Estimates, from a fitted model

compound | ML-estimated Young's modulus [GPa]
GeAu5 is 57
ErB2F2 is 150
TlVTe3 is 32
Fe0.99Co0.01 is 210
Cr2AlAs is 150
Bi3Sb0.4Ta0.6O7 is 100
BaMn2(P2O7)2 is 90
Ce0.88Nd0.12B6 is 280